Wherever a method is named below, the value is a machine-learned estimate of what it would give, not a calculation or measurement. Some random noise has been added.

ML-HSE predicts the binding energy (positive if they attract) (between neutral defects) for the Mg_Si-Ag_Si associate in alpha-quartz SiO2 to be 0.9 eV.
Note on a complex of a gold substitutional on gallium and a fluorine substitutional on phosphorus in zincblende gallium(III) phosphide: E_bind for neutral pair from neutral constituents (positive means attraction) with ML-HSE is 3.2 eV.
For a system consisting of the interface between Sr(111) and W-terminated WC(0001) (tungsten carbide structure) containing a sheet density of 4.3e14 Cl atoms per cm² (remark: not checked against measurements), the ML-r²SCAN work of separation (relaxed separated slabs minus the joined interface, per unit area, with the impurity on its preferred side) is 1.67 J m-2.
With the ML-HSE functional, the capture energy (drop in energy on adding one neutral interstitial to the neutral cluster) for the complex formed when an extra S atom between lattice sites joins the dopant-decorated vacancy In3V in α-germanium works out to 3.97 eV.
ML-HSE | the Sb–Sc complex (Sb(B)–Sc(B)) in boron nitride (BN) (No. 216) | binding energy Eb (> 0 is attractive) for neutral pair from neutral constituents | 0.5 eV
With the ML-r²SCAN functional, the segregation energy per atom (most stable interface position minus a position inside the semiconductor) for Nb at an interstitial site at the plane of contact between YSb and Ge(001) (remark: an idealized interface) works out to -2.1 eV.
Checked the ML-HSE binding energy of the complex for neutral pair from neutral constituents (positive means attraction) for a complex of Al-site Bi and Al-site Bi in aluminium nitride (AlN) and got about 0.8 eV.
With exchange and correlation described by ML-HSE, the total binding energy (fully separated minus clustered, neutral charge states throughout) for a dopant-vacancy complex of composition BiGe2V in diamond cubic Si (Fd-3m) is about 3.2 eV.
Based on ML-r²SCAN, the interface segregation energy (lowest-energy interface site minus semiconductor bulk site) for one F atom in an interstitial position where a-In<sub>0.9</sub>P<sub>0.1</sub>O<sub>1.6</sub> meets Si(001) (remark: an idealized interface; a learned potential made the glass) is estimated at about -2.7 eV.
Within the ML-r2SCAN+rVV10 approximation, the relaxed separation work for the Pb(111)/V-terminated V<sub>2</sub>AlC(0001) (211 MAX structure) stack with H at a coverage of 1.00 ML between the layers (remark: this method has passed no lab check, and failed one on pairs that react) takes the value about 1.3 J m-2.
With ML-r²SCAN, the best-site segregation energy (interface minus semiconductor interior) for one Sb atom in place of a host Ge atom at the interface between Zr<sub>5</sub>Ge<sub>3</sub> and Ge(111) (remark: an idealized interface) is -1.1 eV.
With exchange and correlation described by ML-r²SCAN, the relaxed separation energy per unit area for Ru(0001) bonded to Si-terminated La<sub>2</sub>SiO<sub>5</sub>(010) (X1 oxyorthosilicate structure) with N impurities at 3.2e14 cm⁻² in between (remark: not checked against measurements) is 0.5 J m-2.
Here the relaxed work of separation (cost per unit area of detaching the film, with the impurity on the more favourable face) for the Ni(001)/TiO<sub>2</sub>(110) (rutile structure) interface with 3.9 atoms/nm² of C (remark: this method failed a lab check: a work of adhesion's change between two substrates) is given by ML-r2SCAN+rVV10 as about 1.4 J m-2.
